# Predictions of a model fitted to DFT for possibly hypothetical materials (not first-principles results)

| Formula | Symmetry | Method | Direct absorption onset at α = 10 μm⁻¹ [eV] |
|---|---|---|---|
| monoclinic LiAgCl4 | C2/c | ML-r2SCAN+rVV10 shifted to the HSE06 gap | 2.1 |